According to ML-HSE06+SOC, the aluminum phosphide/Al$_{0.375}$Ga$_{0.625}$P interface, (110) orientation, at the in-plane lattice constant of GaAs (remark: this method failed a lab check) has a valence band step from Al$_{0.375}$Ga$_{0.625}$P to AlP of -0.37 eV.